Calculated results with some random noise added

The Cu–N complex (Cu$_\text{i}$–N$_\text{O}$) in monoclinic HfO$_2$ (P2$_1$/c) was studied in approximate HSE (remark: N_O–Cu_i(+5) may not be converged), where its (5+/4+) level relative to the valence band maximum equals 0.9 eV.